Rough figures, taken from calculations and perturbed at random.

Entry for a GaAs0.8125P0.1875/GaAs0.9375P0.0625 heterostructure, strained to In0.25Al0.75P (001): approximate HSE06 + spin-orbit coupling hole barrier from the first layer into the second = about 0.0 eV.
Estimated binding energy (positive if they attract) (Ge_Si(0) + Ge_Si(0) → Ge_Si–Ge_Si(0)) for Ge on Si's site next to Ge on Si's site in 4H-SiC (P63mc) (approximate DFT-r2SCAN): 0.33 eV.
System: an Al0.75Ga0.25N/Al0.875Ga0.125N heterostructure, strained to GaN (0001); functional: approximate HSE06 + spin-orbit coupling; electron barrier from the first layer into the second: about 0.16 eV.
Our approximate DFT-HSE06 estimate of the binding energy (positive if they attract) (Li_Zn(-1) + N_Se(-1) → Li_Zn–N_Se(-2)) for a defect pair of a Li substitutional on Zn and a N substitutional on Se in zinc-blende ZnSe (F-43m, no. 216) is -0.72 eV.
This section concerns nitrogen in titanium at 800 K, whose segregation energy at the deepest site in approximate DFT-r2SCAN is about 0.0 eV.
Here the segregation energy per defect for the Ru (11-24) grain boundary with substitutional C at the tight site is given by approximate DFT-r2SCAN as -0.8 eV.
Going by approximate DFT-HSE06, the binding energy (positive if they attract) (between neutral defects) for a defect pair of a P substitutional on C and a C vacancy in 4H-SiC (P6_3mc, no. 186) should be 1.23 eV.
Going by approximate DFT-r2SCAN, the segregation energy at the deepest site for magnesium in titanium at 900 K should be -0.33 eV.
If you need the electron barrier from the lower sheet into the upper for GeH on In2Se3-tet, approximate r2SCAN+rVV10 with HSE06 band edges gives 0.8 eV.
For the shift of the electron barrier for Se for Si in plane 1 (site 3, with 6 Ti and 2 Si as neighbours) at a contact of amorphous Ti0.50Si0.50 on Si, sample 11, the approximate r2SCAN (VASP, unrelaxed, k points: 4) value is about -0.01 eV.
For S on Ge's site next to a vacancy of Ge in diamond-cubic Ge (Fd-3m), the transition level above valence band (+1/0) at the approximate DFT-HSE06 level of theory is -0.1 eV.
Entry for a defect pair of a Si substitutional on Al and a Ti substitutional on Al in corundum (Al2O3): approximate DFT-r2SCAN binding energy (positive if they attract) (Si_Al(-1) + Ti_Al(-1) → Si_Al–Ti_Al(-2)) = about 0.10 eV.
The short answer is that the approximate DFT-r2SCAN upper bound on the migration barrier (within the (0 1 0) plane) for He_i migration in HfO2 (Pca2_1, no. 29, polar orthorhombic, q=0) is about 1.78 eV.
In approximate DFT-HSE06, the binding energy (positive if they attract) (between neutral defects) associated with a defect pair of an Al substitutional on Si and the F interstitial in 4H-SiC is about 2.7 eV.
The approximate DFT-HSE06 value of the binding energy (positive if they attract) (between neutral defects) for F on O's site next to Hf on Al's site in alpha-Al2O3 (R-3c) is 1.97 eV.
Approximate r2SCAN+rVV10 with HSE06 band edges | a BaS3(101)/Cs2S3(110) junction | valence offset (film less substrate) | about -0.84 eV
